Wherever a method is named below, the value is a machine-learned estimate of what it would give, not a calculation or measurement. Some random noise has been added.

Property: minimum segregation energy (interface minus semiconductor interior, at the most favourable site); system: Ag at an interstitial site at the interface of FeGe on Ge(001) (remark: an idealized interface); ML-predicted r2SCAN value: -1.87 eV.
For the Ag interstitial at an interface site in the Cr3Ge (A15)/Ge(111) stack (remark: an idealized interface), the ML-predicted r2SCAN segregation energy (best interface site versus semiconductor bulk, negative values favour pile-up) is -2.2 eV.
The table lists the ML-predicted r2SCAN dopant segregation energy (best interface site relative to the semiconductor interior, negative if the interface is preferred) for interstitial Al sitting between the NbAl3 (D022) film and the Si(001) surface (remark: an idealized interface) as -1.2 eV.
For the P-on-Si substitution at the plane of contact between TiAl (L10) and Si(110) (remark: an idealized interface), ML-predicted r2SCAN gives the interface segregation energy as -1.4 eV.
When an extra Nb atom between lattice sites sitting between the NiSi film and the SiGe(110) surface (remark: an idealized interface) is treated with ML-predicted r2SCAN, the best-site segregation energy is -1.7 eV.
For an interstitial Ta atom at the junction of Sr5Ge3 and Ge(110) (remark: an idealized interface), the segregation energy expected from ML-predicted r2SCAN is -2.5 eV.
Method: ML-predicted r2SCAN; property: segregation energy (best interface site versus semiconductor bulk, negative values favour pile-up); structure: interstitial F at the interface between PdGa5 and Si(001) (remark: an idealized interface); value: about -0.91 eV.
The predicted segregation energy (dopant energy at the best interface site minus that inside the semiconductor) for an interface between PtSi and Ge(111) containing an interstitial O atom (remark: an idealized interface), using ML-predicted r2SCAN, is -0.6 eV.
At the ML-predicted r2SCAN level, the segregation energy per atom (most stable interface position minus a position inside the semiconductor) for S occupying one Si site at an interface site in the K/Si(001) stack (remark: an idealized interface) is -2.6 eV.
If ML-predicted r2SCAN is used for the ScIr/Si(110) interface with a single Co interstitial (remark: an idealized interface), the resulting interfacial segregation energy (energy at the preferred interface site, taking the semiconductor interior as zero) is -1.59 eV.
If ML-predicted r2SCAN is used for As on the Si sublattice at the interface of Si(111) with an overlayer of Mo3Ga (relaxed from COD 4003990) (remark: an idealized interface), the resulting segregation energy per atom (most stable interface position minus a position inside the semiconductor) is -0.4 eV.
ML-predicted r2SCAN predicts the interface segregation energy for Mg on the Si sublattice at the interface between Sb and Si(110) (remark: an idealized interface) to be -1.2 eV.
System: the Ni3Si/Ge(111) interface with one Zn atom in place of a host Ge atom (remark: an idealized interface); functional: ML-predicted r2SCAN; segregation energy (best interface site versus semiconductor bulk, negative values favour pile-up): -0.5 eV.
ML-predicted r2SCAN bulk-to-interface segregation energy for a substitutional Sb atom at the interface between Pt and SiGe(110) (remark: an idealized interface): about -0.84 eV.
This section concerns an interstitial Sc atom placed at the YPb2-on-Si(111) interface (remark: an idealized interface), whose bulk-to-interface segregation energy in ML-predicted r2SCAN is about -2.24 eV.
The interfacial segregation energy (energy at the preferred interface site, taking the semiconductor interior as zero) obtained with ML-predicted r2SCAN for Mg occupying one Si site placed at the W5Si3 (W5Si3 type)-on-Si(111) interface (remark: an idealized interface) is -2.8 eV.
